Approximate values from a learned model for real and hypothetical materials

With ML-evGW0, we obtain for sodium magnesium zinc oxide (Na2Mg30Zn8O39) in Cmmm an estimated band gap of 5.96 eV.
Calculations on a-SiO2/(Sr,Sm)Ox/a-HfO2 (Sr:Sm = 50:50 in the interlayer) with ML-DFT-r2SCAN (remark: a learned potential made the glass; this method failed a lab check; the HfO2 is largely crystalline) yield a threshold shift of -0.880 V.
With ML-r²SCAN with HSE06 band edges, we obtain for Ho on 4H-SiC(000-1) (remark: this method failed a lab check; 4f levels left out) an electron barrier of 2.20 eV.
Calculations on Bi6SO12 in R-3 with ML-DFT-r2SCAN yield a mean lattice thermal conductivity with one isotope of each element at 300 K by the Boltzmann equation in r2SCAN of 1.46 W/(m K).
With ML-DFT-r2SCAN, we obtain for amorphous CoNbTaFe (atomic ratio Co:Nb:Ta:Fe = 70:14:13:3) (remark: a learned potential made the glass) a formation energy of 0.06 eV/atom.
With ML-HSE06 + SOC, we obtain for MgSe/Cd0.8125Hg0.1875S, pseudomorphic on InP(110) (remark: this method failed a lab check) a hole barrier from the first layer into the second of -0.39 eV.
With ML-DFT-r2SCAN, we obtain for a (001) slab of Ba2La intermetallic in I4/mcm a surface energy of 0.38 J/m².
Calculations on the Mo_As defect in thallium aluminum arsenide (Tl3Al5As8) in P-4 with ML-DFT-HSE06 (remark: further charges may be stable) yield a transition level above valence band (0/-1) of 0.69 eV.
With ML-DFT-HSE06, we obtain for Ba2LaMnO6 in P21/c an estimated band gap of 0.03 eV.
Calculations on Ti4Ta4C5N5 in I4/m with ML-r²SCAN+rVV10 yield an estimated band gap of 0.00 eV.
Calculations on the V_N^{×} defect in lithium niobium nitride (LiNb2N3) in Pm-3 (N-rich regime) with ML-DFT-r2SCAN yield a formation energy of 2.28 eV.
With ML-DFT-r2SCAN, we obtain for a (101) slab of NdPt3Nb2 intermetallic in Imma an adsorption energy of H by r2SCAN of -0.89 eV.
With ML-r²SCAN, without spin-orbit coupling, over all directions, we obtain for Rb4SiS4 in Cc an electron effective mass of 0.39 electron masses.
Calculations on Ga6TcOs2 in P63/mmc with ML-PBEsol, from the Fermi surface yield a mean plasma frequency of 2.99 eV.
With ML-r²SCAN+rVV10, we obtain for the (100) surface of Sr5TbSe6 in C2/m a work function of 2.13 eV.
Calculations on a (211) slab of La2ZrAg intermetallic in P4/mmm with ML-DFT-r2SCAN yield a surface energy of 0.93 J/m².
With ML-r²SCAN with HSE06 band edges, we obtain for the PdCu/Ga2AsSb (001) interface (remark: this method failed a lab check) an electron barrier of 0.16 eV.
With ML-DFT-r2SCAN, we obtain for Cu2ScAlO4 in P-3m1 (at 300 K) an isotopically pure lattice thermal conductivity of 19.4 W/(m K).
With ML-HSE06 + SOC, we obtain for InP/In0.4375Ga0.5625As0.8125P0.1875, pseudomorphic on In0.25Ga0.75As(110) (remark: this method failed a lab check) an electron barrier from the first layer into the second of -0.16 eV.
With ML-DFT-r2SCAN, we obtain for amorphous Al37Si25B25N13 oxide (remark: a learned potential made the glass) a static dielectric constant of 5.25.
With ML-r²SCAN+rVV10, we obtain for trigonal PtSe2 (0001) on orthorhombic Si2N2O (010) (remark: this method failed a lab check) a work of separation of 0.44 J/m².
Calculations on lanthanum iridium boride (LaIr3B2) in P6/mmm with ML-PBEsol + SOC yield a phonon-limited resistivity at 300 K of 51 μΩ cm.
Calculations on NaGa4I5 in I4/m with ML-DFT-HSE06 yield an estimated band gap of 2.19 eV.
Calculations on LaHf19MnTe5C14 in P-43m with ML-DFT-r2SCAN yield a phonon-limited resistivity at 300 K of 52 μΩ cm.